Machine-learning estimates for materials that may not exist (not calculations).

| Formula | Symmetry | Case | Theory | Remark | Result |
|---|---|---|---|---|---|
| Pt(110)/PbSe(110) interface | - | - | ML-r²SCAN+rVV10 with HSE06 band edges | this method failed a lab check | electron barrier -0.03 eV |
| InAs/In₀.₁₈₇₅Al₀.₈₁₂₅As₀.₄₃₇₅Sb₀.₅₆₂₅ interface on a (001) In₀.₀₆₂₅Al₀.₉₃₇₅Sb substrate | - | - | ML-HSE06 + SOC | this method failed a lab check | electron barrier from the first layer into the second 1.21 eV |
| rhombohedral Zn₅Te₄S | R3m, No. 160 | carriers: both | ML-HSE06 with spin-orbit coupling where it matters, averaged at 300 K, over all directions | - | mean hole mass in HSE06 0.43 mₑ |
| cubic MgLiSi₄ | F-43m, No. 216 | - | ML-r2SCAN | - | shear modulus 33.1 GPa |
| film of largely disordered LuTi on a-ZrO₂, with 2 O/nm² at the interface | - | - | ML-r2SCAN | a learned potential made the glass | unrelaxed work of separation 5.12 J/m² |
| TlIn2GaO6 | P-1 | - | ML-r2SCAN | - | bulk modulus 153 GPa |
| ThOs4As10P2 | C2/m | Nb on Th's site, in the growth that favours it most | ML-r²SCAN with HSE06 band edges | further charges may be stable | formation energy with Fermi level in mid gap 2.44 eV |
| tetragonal Ga₁₆ZnMg₇Te₈O₂₄ | P4mm, No. 99 | - | ML-r²SCAN+rVV10 | - | shear modulus 42.6 GPa |
| orthorhombic RuLiO₃ | Amm2, No. 38 | - | ML-r2SCAN | - | formation energy -1.44 eV/atom |
| orthorhombic In₁₁Ac₃ | Immm, No. 71 | - | ML-r²SCAN+rVV10 | - | estimated band gap 0.00 eV |
| Ca3Sc2O5Se | P4/mmm | - | ML-r2SCAN | - | electronic permittivity 4.45 |
| tetragonal Pt₆MnMg | P4/mmm, No. 123 | - | ML-r2SCAN | - | bulk modulus 216 GPa |
| In₀.₃₁₂₅Ga₀.₆₈₇₅As₀.₆₈₇₅P₀.₃₁₂₅/Al₀.₁₂₅Ga₀.₈₇₅P₀.₈₇₅Sb₀.₁₂₅ interface on a (001) GaAs substrate | - | - | ML-HSE06 + SOC | this method failed a lab check | electron barrier from the first layer into the second 0.22 eV |
| Sr₅Ge₃/AlN(000-1) stack | - | - | ML-r2SCAN | - | interface energy 1.60 J/m² |
| orthorhombic In₂Rh₂Ba | Pnma, No. 62 | - | ML-HSE06 | - | estimated band gap 0.00 eV |
| tetragonal PaRaTlO₄ | I4mm, No. 107 | - | ML-r2SCAN | - | electron effective mass 8.2 m_e |